According to ML-r2SCAN, In5MoRu6 (space group #65) has a plasma energy of 3.44 eV. According to ML-r²SCAN+U, AgAuO6V2 (space group #15) has a bulk elastic modulus of 42.1 GPa. According to ML-r²SCAN+rVV10, amorphous 70La2O3·30Al2O3 (remark: a learned potential made the glass) has a Young's modulus E of 85 GPa. According to an ML model of a dielectric-dependent hybrid + spin-orbit coupling, the β-Al1.25In0.5Ga0.25O3/β-Al0.25In0.25Ga1.5O3 heterojunction (substrate: β-Al1.25In0.5Ga0.25O3(001)) (remark: this method failed a lab check) has a valence-band offset (β-Al1.25In0.5Ga0.25O3 minus β-Al0.25In0.25Ga1.5O3) of -0.17 eV. At the ML-PBEsol level, Al2In2BiGe (space group P4/nmm) shows a predicted bandgap of 0.00 eV. At the ML-r2SCAN level, InAl2F9 (space group P-3c1) shows a r2SCAN electronic dielectric constant of 1.98. According to ML-r2SCAN, the a-ZrO2–crystalline Zr3RuC4 interface (remark: a learned potential made the glass) has an unrelaxed work of separation of 2.38 J/m^2. According to ML-r2SCAN, amorphous 31.9In2O3·51.9ZnO·16.3Ga2O3 (remark: a learned potential made the glass) has a static dielectric constant ε0 of 14.2. At the ML-r²SCAN+rVV10 level, P63/mmc Co(0001) on Cmcm BaPdS2(110) (remark: this method failed a lab check) shows an ideal work of separation of 1.41 J/m^2. At the ML-r²SCAN+rVV10 level, amorphous As31Ge23Ga12Se34 (remark: a learned potential made the glass) shows a Young's modulus E of 35.2 GPa. According to ML-r²SCAN+rVV10, O6Sb2Sr (space group #162) has a G of 52 GPa. At the ML-r2SCAN level, ordered Sc3Se0.5S1.5 (space group #11) shows a formation energy of -1.58 eV/atom. According to ML-r²SCAN+rVV10, the (0001) surface plane of HgNa4P2 (space group #166) has a surface energy of 0.32 J/m^2. At the ML-RPBE level, the (30-31) surface plane of AgAsSr (space group #189) shows a RPBE adsorption energy of H of -0.03 eV. At the ML-HSE06 level, CaF6GaLi (space group #163) shows a predicted bandgap of 9.22 eV. At the ML-r²SCAN and HSE06 level, Br3Zn (space group #176) shows an ion-clamped dielectric constant of 3.45. At the ML-HSE06 + spin-orbit coupling level, the AlSb0.125As0.875/aluminum arsenide heterojunction (substrate: Ge0.875Sn0.125(001)) (remark: this method failed a lab check) shows a conduction-band offset (AlAs minus AlAs0.875Sb0.125) of -0.05 eV. At the ML-HSE06 level, N on O's site in BaGe(AsO4)2 (space group C2/m) (remark: further charges may be stable) shows an acceptor level (0/−) above Ev of 2.62 eV. According to ML-r2SCAN, B2W (space group #61) has a plasma energy of 4.41 eV. According to ML-BEEF-vdW, on RPBE's structures, the (0 1 0) surface plane of MoRh (space group #65) has a N adsorption energy (BEEF-vdW) of -0.99 eV. According to ML-r²SCANh, Ga2O6TiZn (space group #1) has an εs of 20.3. According to ML-r²SCAN, from the Fermi surface, Cu2Ge2Mg (space group #139) has a mean intraband plasma frequency of 6.35 eV. At the ML-r2SCAN level, Li6Pt2O7 (space group P-421m) (remark: without LO-TO splitting) shows a maximum zone-center phonon frequency (no LO-TO splitting) of 702 cm^-1. According to ML-r²SCAN+rVV10 with HSE06 band edges, tetragonal thallium tetrafluoroaluminate (001) grown on trigonal lanthanum oxide (0001) has a valence-band offset (TlAlF4 minus La2O3) of -0.77 eV. At the ML-r²SCAN+rVV10 level, a neutral missing I atom in Br3Hg4I2Zr3 (space group #85) (μ_I at the I-rich limit) shows an E_f of 2.41 eV. According to ML-r2SCAN, GeMgNi (space group #129) has an average linear thermal expansivity at T = 300 K of 16.0 ppm/°C. According to ML-r2SCAN, MnAgPd2Au5 (space group C222) has a bulk elastic modulus of 148 GPa. According to ML-r²SCAN+rVV10, the (001) surface of C14H22N2Sn (space group Cmcm) has a surface energy of 0.09 J/m^2. At the ML model of a learned potential level, amorphous 61.3TiO2·15.6Ta2O5·23.1SiO2 shows a ρ_mass of 4.59 g/cm^3. According to ML-r2SCAN, Pr2Pt2Sn (space group #217) has a G of 32.5 GPa. According to ML-HSE06, CaO9P2Sc2 (space group #62) has an ion-clamped dielectric constant of 2.94. At the ML-r²SCAN+rVV10 level, NaNbN2 (space group Pna21) shows a bulk elastic modulus of 71 GPa.